formula & symmetry & method & surface formation energy [J/m^2] \\
\hline
(114)-oriented Mg3ZnGa8Sn4N16 surface & I-4m2 & ML-DFT (r2SCAN) & 1.93 \\